Compound, Space group, Functional, avg. Im ε_inter for λ from 800 to 2500 nm
Sc₄ZnB₂S, No. 187, ML-r²SCAN, 22
scandium bismuth sulfide (Sc₅Bi₄S), No. 71, ML-r2SCAN+rVV10, 13